# A fitted model's guesses for real and hypothetical materials

ML-r2SCAN+rVV10 run on SrAgAs in P-6m2, No. 187 (remark: without LO-TO splitting) finished: highest-frequency Γ mode without LO–TO splitting = 175 cm-1
ML-r2SCAN+rVV10 run on Ba6PdP2 in C2/m, No. 12 finished: bulk modulus K = 12.3 GPa
ML-HSE06 with spin-orbit coupling where it matters, over all directions run on LiYSiO4 in P21/c finished: m_e* = 0.57 mₑ
ML-r2SCAN+rVV10 with HSE06 band edges run on tetragonal lutetium orthovanadate (100) grown on trigonal tellurium (10-10) finished: VBM of the film relative to the substrate = -3.72 eV
ML-r2SCAN run on MgAl2SiO6 in P2/c, No. 13, temperature: 300 finished: mean κ_lat at 300 K with no phonon–isotope scattering (r2SCAN phonon BTE) = 14.1 W m-1 K-1
an ML model of the study of adsorption in HSE06+D4 (starting from r2SCAN's structures) run on Al3Co2OsPd4 (210) in Pna21, No. 33 finished: CO adsorption energy (HSE06+D4) = -2.47 eV
ML-r2SCAN run on Lu3Zn12Ir2Ru5 (101) in Cmcm, No. 63 finished: γ_surf = 1.59 J/m^2
ML-r2SCAN run on La8IrC4 in F-43m, No. 216 finished: estimated energy band gap = 0.00 eV
ML-r2SCAN run on amorphous Hf0.8La0.12Mg0.08O1.86 (remark: a learned potential made the glass) finished: ε_s = 19.6
ML-r2SCAN run on La3Y9Mg12Sc2Ag4Pt6 in P-1, No. 2, neutral V(Ag) defect, Ag-rich finished: formation energy E_f = 1.16 eV
ML-r2SCAN run on Y in P63/mmc, dilute Pd solute finished: impurity solution energy relative to its pure element = -0.86 eV
ML-r2SCAN+rVV10 run on Y3ScSb2 in Immm, No. 71 finished: shear elastic modulus = 40.3 GPa
ML-r2SCAN run on NaBaAlWO6 in P1, No. 1, temperature: 300 finished: mean κ_lat at 300 K with no phonon–isotope scattering (r2SCAN phonon BTE) = 2.84 W m-1 K-1
ML-r2SCAN run on SnMo2O7 in P21/c, No. 14, (Sn_Mo + Mo_Sn) defect complex, charge: 0 finished: E_f (close antisite pair) = 1.78 eV
ML-r2SCAN on a learned potential's paths run on CuMg2WO6 in P21/c, No. 14, copper vacancy hopping, ion charge: 3, path: the easiest finished: migration barrier E_m = 1.43 eV
ML-r2SCAN+rVV10 run on V3H26C30SN4 in P1 finished: effective mass of holes = 12.8 mₑ
ML-r2SCAN+rVV10 run on cobalt aluminide (110) on lead fluoride (111) (fluorite structure) (remark: this method failed a lab check) finished: work of interfacial separation per unit area = 0.82 J/m^2
ML-r2SCAN+rVV10 with HSE06 band edges run on CsCl-type YbIn (110) on an orthorhombic Sr2SnS4 (100) substrate (remark: this method failed a lab check) finished: E_c − E_F at the interface = 0.48 eV
ML-r2SCAN run on NaTlZr2F11 in P-1, No. 2 finished: m_e* = 5.7 mₑ
ML-r2SCAN run on Y2CoRhAl2N2 in P-4m2, No. 115 finished: bulk modulus K = 155 GPa
ML-HSE06 + spin-orbit coupling run on junction between In0.8125Ga0.1875As and InAs0.3125P0.6875 (substrate: AlAs0.25Sb0.75(001)) (remark: this method failed a lab check) finished: CBM of the second layer relative to the first layer = 0.31 eV
ML-r2SCAN run on MgRh on Si(111) finished: specific interface energy γ_i = -0.89 J/m^2
ML-r2SCAN+rVV10 run on cubic ScPd3 (100) grown on tetragonal InGaP2 (100) [zincblende (110)] (remark: this method failed a lab check) finished: interface separation energy = 2.65 J/m^2
ML-r2SCAN+rVV10 run on 1L MoSi2N4 in contact with niobium diselenide finished: unrelaxed W_sep = 0.30 J/m^2
an ML model of a dielectric-dependent hybrid + spin-orbit coupling run on junction between Sr0.5Pb0.5Zr0.5Sn0.5O3 and Ca0.5Pb0.5HfO3 (substrate: BaGeO3(001)) (remark: this method failed a lab check) finished: VBM of the first layer relative to the second layer = -0.40 eV
ML-r2SCAN run on MgZr20Nb6N27 in C2/m, neutral N vacancy, N-rich finished: formation energy E_f = 1.30 eV
an ML model of a dielectric-dependent hybrid + spin-orbit coupling run on junction between CaSn0.5Ti0.5O3 and sodium antimonate (substrate: Ba0.5Pb0.5Sn0.5Ti0.5O3(001)) (remark: this method failed a lab check) finished: CBM of the second layer relative to the first layer = -2.51 eV
ML-r2SCAN run on K3Co(CN)6 in P21/c (remark: without LO-TO splitting) finished: highest-frequency Γ mode without LO–TO splitting = 2277 cm-1
ML-r2SCAN with HSE06 band edges run on Sc2S3 in Pbcn, No. 60, Br(S) defect, in the growth that favours it most (remark: further charges may be stable) finished: formation energy with the Fermi level at midgap = -0.13 eV
ML-r2SCAN with HSE06 band edges run on Be5Au/AlGaAs2 (001) interface (remark: this method failed a lab check) finished: E_c − E_F at the interface = 0.94 eV
ML-r2SCAN+U run on Be2Ni3O8 in R-3m, No. 166 finished: enthalpy of formation = -1.37 eV atom⁻¹
ML-r2SCAN+rVV10 with HSE06 band edges run on ruthenium aluminide (110) on TiO2-terminated strontium titanate (001) (cubic perovskite structure) finished: E_c − E_F at the interface = 0.33 eV